At the ML-DFT (r2SCAN) level, SmYCr2O6 (No. 62) (at 300 K) shows a lattice thermal conductivity (c) of 8.0 W/(m K). According to ML-r2SCAN+rVV10, ZrSe3 (No. 11) (at 300 K) has a lattice thermal conductivity (c) of 0.96 W/(m K). According to ML-DFT (r2SCAN), BaUO4 (No. 57) (at 300 K) has a lattice thermal conductivity (c) of 2.89 W/(m K). According to ML-r2SCAN+rVV10, CsRuSe2 (No. 15) (at 300 K) has a lattice thermal conductivity (c) of 2.00 W/(m K). According to ML-DFT (r2SCAN), Sr2YInO5 (No. 36) (at 300 K) has a lattice thermal conductivity (c) of 2.19 W/(m K). At the ML-DFT (r2SCAN) level, CuHg2LiS4 (No. 31) (at 300 K) shows a lattice thermal conductivity (c) of 0.93 W/(m K). According to ML-r2SCAN+U, Hf2Fe2Pt2Pb2O15 (No. 102) (at 300 K) has a lattice thermal conductivity (c) of 7.2 W/(m K). According to ML-r2SCAN+rVV10, CdAlSbSe (No. 160) (at 300 K) has a lattice thermal conductivity (c) of 7.5 W/(m K). At the ML-DFT (r2SCAN) level, Mg2BaO3 (No. 190) (at 300 K) shows a lattice thermal conductivity (c) of 6.3 W/(m K). At the ML-r2SCAN+U level, KSmCoWO6 (No. 4) (at 300 K) shows a lattice thermal conductivity (c) of 3.20 W/(m K). According to ML-DFT (r2SCAN), Rb2Si4O9 (P31m) (at 300 K) has a lattice thermal conductivity (c) of 3.27 W/(m K). At the ML-DFT (r2SCAN) level, Cs3Rb2Tl3Cd2F15 (No. 143) (at 300 K) shows a lattice thermal conductivity (c) of 0.55 W/(m K).